A fitted model's guesses for real and hypothetical materials

In0.3125Ga0.6875As0.3125Sb0.6875/In0.25Al0.75As0.75Sb0.25 heterostructure, pseudomorphic on GaSb(001)
functional: ML-HSE06 + spin-orbit coupling
remark: this method failed a lab check
electron barrier from the first layer into the second: 0.48 eV

MgCu2Be3 (123) in #71
functional: ML-r²SCAN
work function: 4.47 eV